Machine-learning estimates, not calculations

formula & space group & case & theory & remark & (2+/4+) level's depth below the conduction band minimum [eV] \\
\hline
monoclinic HfO2 & P21/c & As on O's site next to interstitial Li & ML-estimated HSE06 & shallow levels aren't counted & 3.76 \\